Rough figures, taken from calculations and perturbed at random.

Q: What is the approximate r2SCAN+rVV10 with HSE06 band edges valence-band offset (SnSe minus HfNI) for a bilayer with HfNI on top of SnSe (remark: this method failed a lab check: barrier for holes)? A: 0.04 eV.
Within the approximate r2SCAN+rVV10 with HSE06 band edges approximation, the valence-band offset (SnS minus BiOCl) for a bilayer with BiOCl on top of SnS (remark: this method failed a lab check: barrier for holes) takes the value about 3.11 eV.
We consider a bilayer with TeO$_{2}$ on top of MoTe$_{2}$ (remark: this method failed a lab check: barrier for holes), for which the approximate r2SCAN+rVV10 with HSE06 band edges valence-band offset (MoTe$_{2}$ minus TeO$_{2}$) is 1.17 eV.
We consider a bilayer with BiI$_{3}$ on top of In2Se3-down (remark: this method failed a lab check: barrier for holes), for which the approximate r2SCAN+rVV10 with HSE06 band edges valence-band offset (In$_{2}$Se$_{3}$-down minus BiI$_{3}$) is 1.4 eV.
Method: approximate r2SCAN+rVV10 with HSE06 band edges; property: valence-band offset (MoSe$_{2}$ minus PdS$_{2}$); structure: a bilayer with PdS$_{2}$ on top of MoSe$_{2}$ (remark: this method failed a lab check: barrier for holes); value: 0.53 eV.
If approximate r2SCAN+rVV10 with HSE06 band edges is used for a bilayer with Mo$_{0.25}$W$_{0.75}$S$_{2}$ on top of WSe$_{2}$ (remark: this method failed a lab check: barrier for holes), the resulting valence-band offset (WSe$_{2}$ minus Mo$_{0.25}$W$_{0.75}$S$_{2}$) is about 0.5 eV.
